Estimated by a model fitted to DFT

- GaN, +1 state of the interstitial Re atom, wurtzite: surrogate r2SCAN migration enthalpy 1.63 eV
- Al2O3, interstitial Bi atoms with charge +3, θ-phase: estimated r2SCAN hopping barrier for long-range diffusion 1.66 eV
- wurtzite AlN, diffusing Bi interstitials with charge 0: ML-predicted r2SCAN migration energy 1.26 eV
- wurtzite BeO, Pt(i) [+2]: surrogate r2SCAN activation energy for migration 1.4 eV
- rhombohedral YOF, Pd_int in charge state +1: ML-estimated r2SCAN migration energy 1.68 eV
- monoclinic zirconium(IV) oxide, vanadium diffusing interstitially, q=+2: surrogate r2SCAN migration barrier 2.75 eV
- C, B atom at an interstitial site carrying total charge -2, diamond-cubic: surrogate HSE06 hopping barrier for long-range diffusion 2.7 eV
- YF3 in Pnma, interstitial iron diffusion, orthorhombic, charge +2: ML-predicted r2SCAN migration energy 1.54 eV